ML estimates for known or invented materials:

ML-r2SCAN+U run on Sr7Cu16ZnO24 (space group #25) (remark: without LO-TO splitting) finished: ω_max(Γ) = 658 1/cm
ML-r2SCAN+rVV10 run on AgCuAl2Te4 (space group #121) (remark: without LO-TO splitting) finished: ω_max(Γ) = 340 1/cm
ML-r²SCAN run on Sr2Mg5Si4O15 (space group #70) (remark: without LO-TO splitting) finished: ω_max(Γ) = 1032 1/cm
ML-r2SCAN+rVV10 run on LiAl5Te4Se4 (space group #5) (remark: without LO-TO splitting) finished: ω_max(Γ) = 407 1/cm
ML-r²SCAN run on C14 CaMg2 (remark: without LO-TO splitting) finished: ω_max(Γ) = 279 1/cm
ML-r2SCAN+rVV10 run on Pb2HgSeO6 (space group #2) (remark: without LO-TO splitting) finished: ω_max(Γ) = 806 1/cm
ML-r²SCAN run on Lu4BeZnO8 (space group #139) (remark: without LO-TO splitting) finished: ω_max(Γ) = 809 1/cm
ML-r2SCAN+rVV10 run on Ni(HSeO3)2 (space group #2) (remark: without LO-TO splitting) finished: ω_max(Γ) = 3293 1/cm
ML-HSE06 run on Cs7KTl8Cr8O32 (space group C2/m) (remark: without LO-TO splitting) finished: ω_max(Γ) = 982 1/cm
ML-PBE0 run on NaReO4 (space group #216) (remark: without LO-TO splitting) finished: ω_max(Γ) = 1033 1/cm
ML-PBE0 run on Sr3BaO4 (space group I-4m2) (remark: without LO-TO splitting) finished: ω_max(Γ) = 350 1/cm
ML-r²SCAN run on NaNdP4S12 (space group #164) (remark: without LO-TO splitting) finished: ω_max(Γ) = 660 1/cm
ML-r2SCAN+U run on Pb2HfWO6 (space group P21/c) (remark: without LO-TO splitting) finished: ω_max(Γ) = 782 1/cm
ML-r2SCAN+rVV10 run on Ag2ScInTe4 (space group I-4) (remark: without LO-TO splitting) finished: ω_max(Γ) = 231 1/cm
ML-HSE06 run on PaNbZnHgO7 (space group Cm) (remark: without LO-TO splitting) finished: ω_max(Γ) = 827 1/cm
ML-r2SCAN+U run on Y3FeSe6 (space group #148) (remark: without LO-TO splitting) finished: ω_max(Γ) = 239 1/cm
ML-r²SCAN run on Er2O2(CN2) (space group P-3m1) (remark: without LO-TO splitting) finished: ω_max(Γ) = 2169 1/cm
ML-r²SCAN run on Nb2O5 (space group #32) (remark: without LO-TO splitting) finished: ω_max(Γ) = 943 1/cm
ML-r²SCAN run on CuGeF6 (space group Cc) (remark: without LO-TO splitting) finished: ω_max(Γ) = 671 1/cm
ML-PBEsol+U run on BeIn2SiS4 (space group #2) (remark: without LO-TO splitting) finished: ω_max(Γ) = 618 1/cm
ML-r2SCAN+rVV10 run on NbBr2F2 (space group #71) (remark: without LO-TO splitting) finished: ω_max(Γ) = 526 1/cm
ML-r2SCAN0 run on Fr3YF6 (space group #139) (remark: without LO-TO splitting) finished: ω_max(Γ) = 479 1/cm
ML-r²SCAN run on skutterudite Co2Sn3Se3 (remark: without LO-TO splitting) finished: ω_max(Γ) = 267 1/cm
ML-r²SCAN run on Sc2GeS4 (space group P21/c) (remark: without LO-TO splitting) finished: ω_max(Γ) = 371 1/cm